Surrogate-model predictions

## BN [F-43m], Mg at the B position complexed with Y at the B position (Mg_B–Y_B)
ML-HSE06 results
association energy (E_F = E_v + E_g/2, positive = bound): 0.04 eV

## bixbyite In2O3 [Ia-3], C at the In position complexed with the Cr interstitial (C_In–Cr_i)
estimated HSE06 results
association energy (n-type limit, E_F = E_c, positive = bound): 1.88 eV

## zincblende ZnS, Cl at the S position complexed with the Be interstitial (Cl_S–Be_i)
ML-estimated HSE06 results
association energy (neutral pair from neutral constituents, positive = bound): 0.36 eV

## wurtzite ZnO [P63mc], In on Zn's site next to Te on O's site
estimated HSE06 results
association energy (In_Zn• + Te_O× ⇌ (In_Zn–Te_O)•, positive = bound): 0.01 eV